Estimated by a model fitted to DFT

Within ML-r2SCAN+rVV10, the Pm-3m RbCaF₃(100)/F-43m BP(100) interface is found to have a separation work of 1.04 J/m^2.